At the ML-r2SCAN with HSE06's shift level, amorphous Ba56Ti23Al21 oxide (remark: a learned potential made the glass; this method failed a lab check) shows an estimated Tauc bandgap E_g of 4.76 eV.
According to ML-r2SCAN meta-GGA, Ti3Ni2Rh2As4 in Pm, No. 6 has a modulus of elasticity in shear of 62 GPa.
According to ML-r2SCAN0, Sr4Ca6La4Ti3O22 in Pnma (remark: without LO-TO splitting) has a maximum zone-center phonon frequency (no LO-TO splitting) of 787 cm-1.
At the ML-r2SCAN meta-GGA level, amorphous Si0.66Ca0.34OxNy (N/(N+O) = 0.16) (remark: a learned potential made the glass) shows a static dielectric constant of 8.1.
At the ML-r2SCAN meta-GGA level, Ti6Ag9BiAu19 in C2 shows a bulk modulus K of 134 GPa.
At the ML-r2SCAN meta-GGA level, ZrNi2Al5 in I4/mmm, No. 139 shows an electron-phonon resistivity at 300 K of 13.4 μΩ-cm.
At the ML-r2SCAN meta-GGA level, Ti6Ru7Al(0001) in R-3, No. 148 shows a work function of 4.25 eV.
According to ML-r2SCAN with hybrid band edges, the amorphous ZrO1.22N0.52/SiGe3 interface (remark: a learned potential made the glass; this method failed a lab check) has a conduction band offset (Zr1O1.22N0.52 minus SiGe3) of 1.15 eV.
At the ML-r2SCAN meta-GGA level, LiTa4Ga9O16 in C2/m shows an estimated band gap of 0.00 eV.
At the ML-HSE06 with spin–orbit coupling level, In0.75Ga0.25As0.75Sb0.25/In0.3125Al0.1875Ga0.5As0.4375Sb0.5625 on GaSb(110) (remark: this method failed a lab check) shows a barrier height for electrons going from In0.75Ga0.25As0.75Sb0.25 to In0.3125Al0.1875Ga0.5As0.4375Sb0.5625 of 0.49 eV.
At the ML-r2SCAN meta-GGA level, LiTa5Ru6 in Immm, No. 71 shows a bulk modulus K of 246 GPa.
At the ML-r2SCAN+rVV10 level, Sn(100) bonded to Li2SiO3(100) (lithium metasilicate type) (remark: this method failed a lab check) shows a work of interfacial separation per unit area of 0.31 J m-2.
According to ML-r2SCAN meta-GGA, Ba4Hf2AgSbO11 in P-1, No. 2 (temperature: 300) has an average LTC at room temperature excluding isotope scattering, from r2SCAN Boltzmann transport calculations of 1.61 W/(m K).
According to ML-r2SCAN meta-GGA, Zr6N2H in Pnnm has a plasma frequency of 2.36 eV.
At the ML-HSE06 hybrid DFT level, Ge2SiSe6 in C2/c, No. 15 shows an estimated band gap of 2.00 eV.
At the ML-r2SCAN+rVV10 level, Nb3Pd2CuIn3 in P-62m, No. 189 shows a modulus of elasticity in shear of 63 GPa.
According to ML-HSE06 with spin–orbit coupling, the interface of In0.5Al0.5As with Al0.25Ga0.75P0.6875Sb0.3125, coherently strained to (110)-oriented Ge (remark: this method failed a lab check) has a barrier height for electrons going from In0.5Al0.5As to Al0.25Ga0.75P0.6875Sb0.3125 of 0.26 eV.
At the ML-HSE06 hybrid DFT level, barium dimolybdate(1 1 0) in Cmc21, No. 36 (from the bulk band edges) shows an IP of 7.75 eV.
According to ML-r2SCAN meta-GGA, Y5Ge4 in Cmce, No. 64 has an electron-phonon resistivity at 300 K of 100 μΩ-cm.
At the ML-HSE06 with spin–orbit coupling level, the interface of In0.5625Ga0.4375As with CdSe0.0625Te0.9375, coherently strained to (001)-oriented CdSe0.625Te0.375 (remark: this method failed a lab check) shows a barrier height for holes going from In0.5625Ga0.4375As to CdSe0.0625Te0.9375 of 0.20 eV.
At the ML-r2SCAN with HSE06 band edges level, the point defect Vac_Au in Au2HfTe3 in C2/m, No. 12 (remark: further charges may be stable) shows an acceptor ionization energy (0/1-) of 0.00 eV.
At the ML-r2SCAN and r2SCAN+rVV10 level, RaSrCaGa2P4 in C2/m, No. 12 shows an optical permittivity ε_opt of 9.0.
According to ML-HSE06 with spin–orbit coupling, the interface of In0.6875Ga0.3125P with In0.5Al0.5As0.75P0.25, coherently strained to (001)-oriented InP (remark: this method failed a lab check) has a barrier height for holes going from In0.6875Ga0.3125P to In0.5Al0.5As0.75P0.25 of 0.00 eV.
According to ML-r2SCAN+rVV10, amorphous Si0.4Nb0.35Zr0.25OxNy (N/(N+O) = 0.16) (remark: a learned potential made the glass) has a formation energy E_f of -2.77 eV per atom.
According to ML-r2SCAN+U, AcCrGeO6 in P312 has an effective mass (holes) of 3.4 m0.
At the ML-r2SCAN+rVV10 level, amorphous Ge48La14Se38 (remark: a learned potential made the glass) shows a formation energy E_f of -0.49 eV per atom.
At the ML-r2SCAN+rVV10 level, Ag2MnSiS4 in I-42m shows an average LTC at room temperature excluding isotope scattering, from r2SCAN Boltzmann transport calculations of 0.85 W/(m K).
At the ML-HSE06 hybrid DFT level, K2BaVF7 in P-1 shows an estimated band gap of 3.71 eV.
At the ML-HSE06 hybrid DFT level, the point defect Mg_Ga in GaAlO3 in C2/m, No. 12 (remark: further charges may be stable) shows an acceptor ionization energy (0/1-) of 0.83 eV.
At the ML-r2SCAN+rVV10 with HSE06 band edges level, tetragonal XeF2(110) grown on chalcopyrite ZnSnSb2(110) shows a barrier height for holes going from XeF2 to ZnSnSb2 of -2.51 eV.
At the ML-r2SCAN meta-GGA level, amorphous Al2O3 covered by Os3Hf (remark: a learned potential made the glass) shows an unrelaxed work of separation of 2.79 J m-2.
According to ML-r2SCAN meta-GGA, the neutral point defect Vac_As in MgTeAsP in Cc, No. 9 (in the arsenic-rich limit) has a ΔE_f of 1.73 eV.